Surrogate-model predictions

formula & space group & system & theory & result \\
\hline
zinc-blende ZnS & F-43m & Ti_Zn-V_S complex & estimated HSE06 & binding energy evaluated at mid-gap 0.65 eV \\
c-BN & - & S substituting for N next to a W_B substitution & ML-predicted HSE06 & binding energy (positive if they attract) (S_N(+1) + W_B(+1) → S_N–W_B(+2)) -0.76 eV \\
HfZrO4 & Pc & Li_Zr-Y_Hf complex, an ordered alloy & ML-predicted HSE06 & defect-pair binding energy for Li_Zr(0) + Y_Hf(0) → Li_Zr–Y_Hf(0) 1.18 eV \\
ferroelectric orthorhombic HfO2 & - & Al substituting for Hf paired with substitutional Ba on the Hf sublattice & ML-estimated HSE06 & binding energy (positive if they attract) (Al_Hf(0) + Ba_Hf(0) → Al_Hf–Ba_Hf(0)) 1.67 eV \\
wurtzite BeO & - & B on Be's site next to interstitial Cu & ML-predicted HSE06 & defect-pair binding energy for B_Be(+1) + Cu_i(+2) → B_Be–Cu_i(+3) -1.18 eV \\
wurtzite GaN & - & Hf_Ga-F_i complex & ML-estimated HSE06 & binding energy (positive if they attract) (between neutral defects) 3.55 eV \\
cubic InP & F-43m & Be substituting for In immediately neighbouring Mn at a site normally held by In & ML-HSE06 & binding energy (positive if they attract) (between neutral defects) 0.53 eV \\
β-Si3N4 & - & Sc_Si substitution paired with an Y atom occupying a Si site & estimated HSE06 & binding energy of the neutral pair 0.49 eV \\
anatase TiO2 & - & Ca_Ti-Sn_Ti complex & ML-predicted HSE06 & binding energy (positive if they attract) (Fermi level at the conduction band's bottom) -0.03 eV \\
θ-Al2O3 & - & N_O substitutional defect with substitutional Ag on the Al site as its nearest neighbour & ML-predicted HSE06 & charge-conserving binding energy for Ag_Al(-1) + N_O(0) → Ag_Al–N_O(-1) 1.09 eV \\
zinc-blende GaAs & - & Zn_Ga substitutional defect adjacent to Ti at a site normally held by Ga & estimated HSE06 & pair binding energy (Ti_Ga(+1) + Zn_Ga(-1) → Ti_Ga–Zn_Ga(0)) 0.33 eV \\
In0.5Ga0.5As, with In and Ga in alternate (001) planes (the real alloy is mostly random) & - & H_i interstitial beside a Ta_In substitution & estimated HSE06 & complex binding energy for total charge +1 0.36 eV \\
rock-salt MgO & - & Hf on Mg's site next to In on Mg's site & ML-predicted HSE06 & binding energy (positive if they attract) (Hf_Mg(0) + In_Mg(0) → Hf_Mg–In_Mg(0)) 0.51 eV \\
silicon & - & Ni_Si-Sb_Si complex & ML-estimated HSE06 & charge-conserving binding energy for Ni_Si(-1) + Sb_Si(+1) → Ni_Si–Sb_Si(0) 0.59 eV \\
bixbyite In2O3 & Ia-3 & C on O's site next to La on In's site & ML-predicted HSE06 & energy lowering upon pairing, C_O(+2) + La_In(0) → C_O–La_In(+2) 0.05 eV \\
wurtzite AlN & P63mc & Fe_Al-P_Al pair & estimated HSE06 & binding energy of the pair in charge state -3 -0.13 eV \\
monoclinic ZrO2 & - & Hf_Zr-In_Zr pair & surrogate HSE06 & charge-neutral pair binding energy -0.02 eV \\
4H-SiC & - & first-neighbour pair formed by interstitial O and substitutional Ga on the C site & ML-estimated HSE06 & binding energy of the pair in charge state +1 1.52 eV \\
molybdenite (molybdenum disulfide) & P6$_3$/mmc, #194 & Se incorporated on the S sublattice neighboring the vanadium interstitial & estimated hybrid DFT (HSE06) & binding energy (positive if they attract) (Fermi level at the conduction band's bottom) 0.01 eV \\
zinc-blende CdTe & - & In on Cd's site next to Sb on Cd's site & surrogate HSE06 & binding energy (positive if they attract) (between neutral defects) -0.17 eV \\
wurtzite ZnO & - & Li on Zn's site next to interstitial Cl & ML-predicted HSE06 & complex binding energy, Li_Zn(-1) + Cl_i(+1) → Li_Zn–Cl_i(0) 1.14 eV \\
diamond (C) & - & Ga_C-C_i complex & ML-estimated HSE06 & E_B (neutral) 3.04 eV \\
β-Ga2O3 & - & complex of an interstitial Cl atom and the Li_Ga substitutional defect at nearest-neighbour separation & ML-predicted HSE06 & binding energy (positive if they attract) (Li_Ga(0) + Cl_i(+1) → Li_Ga–Cl_i(+1)) 1.72 eV \\
α-quartz SiO2 & - & nearest-neighbor pair of a Na_i interstitial and interstitial F & ML-predicted HSE06 & association energy for F_i(-1) + Na_i(-1) → F_i–Na_i(-2) -0.08 eV \\
cuprite (Cu2O) & - & Al_Cu-W_Cu pair & surrogate HSE06 & equilibrium binding energy at mid-gap -0.15 eV \\
zinc-blende BAs & - & Si on As's site next to interstitial O & surrogate HSE06 & binding energy (positive if they attract) (between neutral defects) 0.4 eV \\
Si2N2O & Cmc21 & As_N-Na_Si pair & surrogate HSE06 & fixed-charge binding energy (q = -1) 2.83 eV \\
alpha-SnO & P4/nmm & niobium in place of one tin atom next to scandium at a tin site & ML-predicted HSE06 & pair binding energy for a Fermi level at the valence band's top -0.14 eV \\